Surrogate-model predictions

Compound; Method; Remark; Work of separation [J m-2]
Immm V3B4(112) on Pnma Pt2Ge3(001); ML-estimated r²SCAN+rVV10; -; 2.45
Pnma ZrGe(010) on I4/mmm NbPd3(112); ML-estimated r²SCAN+rVV10; -; 3.31
Hf(0001) [P6_3/mmc]/Pt3Te4(0001) [R-3m] stack; ML-estimated r²SCAN+rVV10; -; 2.25
R-3m RbLuS2(0001) on Pmn21 Ag3PS4(100); ML-estimated r²SCAN+rVV10; -; 0.46
Pm-3m SrTiO3(100) on P-4m2 InGaP2(001) [zincblende (100)]; ML-estimated r²SCAN+rVV10; -; 1.41
P6/mmm MgB2(10-11) on P-6m2 NbN(10-10); ML-estimated r²SCAN+rVV10; -; 2.41
PaN(111) [Fm-3m]/NiSi3P4(102) [I-42m] stack; ML-estimated r²SCAN+rVV10; this method failed a lab check: work of separation; 2.84
RuB2(001) [Pmmn]/BaI2(001) [Pnma] stack; ML-estimated r²SCAN+rVV10; this method failed a lab check: work of separation; 1.03
ScGe(010) [Cmcm]/ScB12(110) [Fm-3m] stack; ML-estimated r²SCAN+rVV10; -; 2.93
Hf5Ge3(10-10) [P6_3/mcm]/LuS(100) [Fm-3m] stack; ML-estimated r²SCAN+rVV10; -; 2.29
Im-3m V(100) on Fm-3m Na2S(111); ML-estimated r²SCAN+rVV10; this method failed a lab check: work of separation; 0.55
La(111) [Fm-3m]/TaB(001) [Cmcm] stack; ML-estimated r²SCAN+rVV10; -; 3.28
Cu2GeTe3(010) [Imm2]/Cu2CdGeTe4(110) [I-42m] stack; ML-estimated r²SCAN+rVV10; this method failed a lab check: work of separation; 0.64
ThN(111) [Fm-3m]/Ni2In3(0001) [P-3m1] stack; ML-estimated r²SCAN+rVV10; -; 2.7
HfTe3(001) [P2_1/m]/CuScS2(11-20) [P3m1] stack; ML-estimated r²SCAN+rVV10; this method failed a lab check: work of separation; 0.4
polar orthorhombic hafnia-type ZrO2(210)–Be(0001) interface; ML-estimated r²SCAN+rVV10; this method failed a lab check: a work of adhesion's change between two substrates; 1.19